crystal, space group, theory, remark, "estimated smallest direct band-gap energy Eg,dir [eV]"
F5 Mg1 Mn1, P2_1/c, ML-r²SCAN+U, -, 2.29
Cr1 Ga2 Hf5 O16 Sc1, C2/m, ML-r2SCAN, -, 2.88
Mg14 Mn1 O16 Zn1, Pmmm, ML-r2SCAN, -, 2.54
Cu1 O8 Pd1 Se2, C2/m, ML-HSE06, -, 2.25
BaLaNdPbO6, P43212, ML-HSE06, 4f levels left out, 3.78
La12 S24 Sn3 Sr1, Cm, ML-r²SCAN+rVV10, -, 1.45
Ba1 Lu1 O6 Sn1 Ta1, Pc, ML-HSE06, -, 3.40
AgPaV2S8, C2/m, ML-r2SCAN, -, 0.77
As2 S3, I-42d, ML-HSE06, -, 3.04
KCeCdSe3, Cmcm, ML-r²SCAN+rVV10, -, 1.04
Cd1 La1 Na1 Te3, Pm-3m, ML-HSE06, -, 1.56
Br6 I9 Na11 Pb1 Tl2, C2/m, ML-r²SCAN+rVV10, -, 3.39